Estimates for ideal, clean interfaces

When a cubic ZrIr3(100)/cubic TiIr3(100) stack is calculated with ML-estimated r²SCAN+rVV10, the work of separation W_sep is 7.6 J/m^2.
We ran ML-estimated r²SCAN+rVV10 on a cubic PtAl(110)/cubic Cu(110) stack and found that its work of separation W_sep is 3.4 J/m^2.